Machine-learning estimates, not calculations

[ML-estimated HSE06] cubic yttrium oxide (Ia-3), (F_O + Ta_Y) complex (remark: shallow levels aren't counted): transition level above valence band (0/-1) = 5.08 eV
[estimated HSE06] gallium nitride, (Vac_N + Li_i) complex (remark: shallow levels aren't counted): transition level above valence band (+1/0) = 2.41 eV
[ML-HSE06] HfSiO4 (I41/amd), Ge on Hf's site next to La on Hf's site: binding energy (positive if they attract) (Fermi level at the conduction band's bottom) = -0.39 eV
[ML-estimated HSE06] monoclinic hafnium oxide (P21/c), (P_Hf + Sc_Hf) complex: binding energy (positive if they attract) (P_Hf(-1) + Sc_Hf(-1) → P_Hf–Sc_Hf(-2)) = 0.01 eV
[surrogate HSE06] 3C-silicon carbide, (Bi_Si + N_C) complex: binding energy (positive if they attract) (Bi_Si(+1) + N_C(+1) → Bi_Si–N_C(+2)) = -0.6 eV
[surrogate HSE06] corundum (alumina), (B_Al + Ca_Al) complex (remark: shallow levels aren't counted): transition level above valence band (-1/-3) = 7.74 eV
[surrogate HSE06] zinc blende ZnS, migration of the Al interstitial, q = +3: migration barrier = 1.64 eV
[estimated HSE06] tetragonal strontium titanate, (F_O + Ga_Sr) complex: binding energy (positive if they attract) (between neutral defects) = 0.35 eV